## Ba4CaTe5 (space group P212121), (103) surface
ML-r2SCAN+rVV10 results
surface energy: 0.48 J/m2

## BaAgSb (space group #62), lanthanum substitutional on barium ($\mathrm{La_{Ba}}$)
ML-r2SCAN with HSE06 band edges results
remark: further charges may be stable
transition level above valence band (+1/0): 0.50 eV

## LaZr$_5$Ga$_2$Ni$_3$Ge$_3$ (space group #193)
ML-DFT (r2SCAN) results
bulk modulus: 123 GPa

## KSr2VO5 (space group I4/mcm)
ML-DFT (r2SCAN) results
mean electron mass: 6.9 m_e

## InGaAs (In content 75%)/In$_{0.5}$Al$_{0.5}$As$_{0.5}$P$_{0.5}$ heterojunction, (001) orientation, at the in-plane lattice constant of InP
ML-HSE06 + spin-orbit coupling results
remark: this method failed a lab check
hole barrier from the first layer into the second: 0.46 eV

## LuNi7O12 (space group Im-3), (110) surface
ML-RPBE results
adsorption energy of Cl by RPBE: -0.12 eV

## amorphous Si68Ir17Ca15
ML-DFT (r2SCAN) results
remark: a learned potential made the glass
density: 5.16 g/cm³

## PbC4O4 (space group I4/mcm)
ML-r2SCAN+rVV10 results
predicted band gap: 2.49 eV

## YLa$_2$(103) surface (space group #139)
ML-r2SCAN+rVV10 results
surface energy: 0.94 J/m2

## GaAs (space group #216), interstitial arsenic ($\mathrm{As_{i}}$)
ML-hybrid DFT (HSE06) results
remark: further charges may be stable
transition level above valence band (+1/0): 0.58 eV

## Ba$_3$BiO$_3$Cl$_3$ (space group #62)
ML-DFT (r2SCAN) results
hole mass: 15.1 m_e

## Ta4Nb3WSi16 (space group P222), (311) surface
ML-DFT (r2SCAN) results
surface energy: 1.93 J/m2